Surrogate-model predictions:

With ML-r2SCAN+U, we obtain for rhombohedral Cs2F12NaPd3 (space group R-3m, No. 166) a hole mass (in the ab plane) of 3.1 m_e.